Formula	Functional	Remark	Conduction band step from the first layer to the second layer [eV]
germanium/ZnS1−xSex (x = 0.5) heterojunction, coherently strained to (110)-oriented Ge	ML-HSE06 + SOC	this method failed a lab check	0.01
Si1−xGex (x = 0.25)/Si1−xGex (x = 0.28125) heterojunction, coherently strained to (001)-oriented Si	ML-HSE06 + SOC	this method failed a lab check	0.01
InxGa1−xAs (x = 0.875)/AlxGa1−xSb (x = 0.25) heterojunction, coherently strained to (110)-oriented GaSb	ML-HSE06 + SOC	this method failed a lab check	1.20
InxGa1−xP (x = 0.125)/InxAl1−xP (x = 0.3125) heterojunction, coherently strained to (001)-oriented GaP	ML-HSE06 + SOC	this method failed a lab check	-0.44
In0.3125Al0.1875Ga0.5As0.3125P0.6875/In0.0625Al0.4375Ga0.5As0.375P0.625 heterojunction, coherently strained to (001)-oriented GaP	ML-HSE06 + SOC	this method failed a lab check	-0.09
In0.5625Al0.4375As0.5Sb0.5/gallium antimonide heterojunction, coherently strained to (001)-oriented In0.4375Al0.5625P	ML-HSE06 + SOC	this method failed a lab check	0.18
gallium arsenide/Ge1−xSnx (x = 0.0625) heterojunction, coherently strained to (001)-oriented Si0.5Ge0.5	ML-HSE06 + SOC	this method failed a lab check	-0.04
InxGa1−xAs (x = 0.3125)/Al0.4375Ga0.5625As0.3125Sb0.6875 heterojunction, coherently strained to (001)-oriented InP	ML-HSE06 + SOC	this method failed a lab check	0.96
Si0.21875Ge0.6875Sn0.09375/silicon heterojunction, coherently strained to (001)-oriented Si0.25Ge0.75	ML-HSE06 + SOC	this method failed a lab check	-0.70
InxAl1−xN (x = 0.125)/InxAl1−xN (x = 0.0625) heterojunction, coherently strained to (0001)-oriented AlN	ML-HSE06 + SOC	this method failed a lab check	0.41
HgxMg1−xS (x = 0.0625)/germanium heterojunction, coherently strained to (001)-oriented GaAs	ML-HSE06 + SOC	this method failed a lab check	-0.19
GaAs1−xPx (x = 0.1875)/In0.25Al0.4375Ga0.3125As0.875P0.125 heterojunction, coherently strained to (110)-oriented Al0.9375Ga0.0625As	ML-HSE06 + SOC	this method failed a lab check	0.19
CdxZn1−xO (x = 0.125)/gallium nitride heterojunction, coherently strained to (0001)-oriented GaN	ML-HSE06 + SOC	this method failed a lab check	0.68
In0.125Al0.875As0.9375P0.0625/Al0.5Ga0.5As0.5625P0.4375 heterojunction, coherently strained to (110)-oriented MgS0.5Te0.5	ML-HSE06 + SOC	this method failed a lab check	-0.25
GaAs0.625P0.375/Al0.3125Ga0.6875As on Al0.25Ga0.75P(001)	ML-HSE06 + SOC	this method failed a lab check	-0.13
In0.1875Al0.125Ga0.6875As/GaAs1−xSbx (x = 0.9375) heterojunction, coherently strained to (001)-oriented GaAs	ML-HSE06 + SOC	this method failed a lab check	0.25
gallium antimonide/AlAs1−xSbx (x = 0.4375) heterojunction, coherently strained to (001)-oriented GaAs	ML-HSE06 + SOC	this method failed a lab check	-0.17
AlP1−xSbx (x = 0.125)/zinc heterojunction, coherently strained to (001)-oriented GaP	ML-HSE06 + SOC	this method failed a lab check	0.38
InxGa1−xAs (x = 0.875)/InAs1−xPx (x = 0.75) heterojunction, coherently strained to (001)-oriented InAs	ML-HSE06 + SOC	this method failed a lab check	0.35
germanium/Hg0.1875Mg0.8125S0.75Se0.25 heterojunction, coherently strained to (110)-oriented Si	ML-HSE06 + SOC	this method failed a lab check	-0.06
Si0.84375Ge0.15625/Ge on Si0.75Ge0.25(001)	ML-HSE06 + SOC	this method failed a lab check	0.43
InxAl1−xAs (x = 0.0625)/In0.5Al0.5As0.0625P0.9375 heterojunction, coherently strained to (001)-oriented GaSb	ML-HSE06 + SOC	this method failed a lab check	-0.02
In0.3125Ga0.6875As0.125P0.875/silicon heterojunction, coherently strained to (001)-oriented GaAs	ML-HSE06 + SOC	this method failed a lab check	-0.78
AlxGa1−xAs (x = 0.3125)/InxGa1−xP (x = 0.9375) heterojunction, coherently strained to (001)-oriented GaAs	ML-HSE06 + SOC	this method failed a lab check	-0.40
gallium phosphide/AlxGa1−xAs (x = 0.9375) heterojunction, coherently strained to (001)-oriented GaAs	ML-HSE06 + SOC	this method failed a lab check	0.10
germanium/Al0.375Ga0.625As0.0625P0.9375 heterojunction, coherently strained to (110)-oriented Al0.375Ga0.625P	ML-HSE06 + SOC	this method failed a lab check	0.26
Al0.4375Ga0.5625As0.3125P0.6875/AlxGa1−xAs (x = 0.125) heterojunction, coherently strained to (001)-oriented Al0.5Ga0.5As	ML-HSE06 + SOC	this method failed a lab check	0.02
Al0.1875Ga0.8125As0.8125P0.1875/AlxGa1−xAs (x = 0.5625) heterojunction, coherently strained to (001)-oriented GaAs	ML-HSE06 + SOC	this method failed a lab check	0.11
In0.0625Al0.75Ga0.1875Sb/In0.25Al0.375Ga0.375Sb heterojunction, coherently strained to (001)-oriented In0.9375Al0.0625As	ML-HSE06 + SOC	this method failed a lab check	-0.09
InxAl1−xAs (x = 0.8125)/AlAs1−xSbx (x = 0.25) heterojunction, coherently strained to (001)-oriented In0.625Al0.375As	ML-HSE06 + SOC	this method failed a lab check	0.63
AlxGa1−xAs (x = 0.875)/AlAs1−xPx (x = 0.5) heterojunction, coherently strained to (110)-oriented In0.375Al0.625As0.375P0.625	ML-HSE06 + SOC	this method failed a lab check	-0.25
InxAl1−xSb (x = 0.5)/indium arsenide heterojunction, coherently strained to (001)-oriented InSb	ML-HSE06 + SOC	this method failed a lab check	-1.25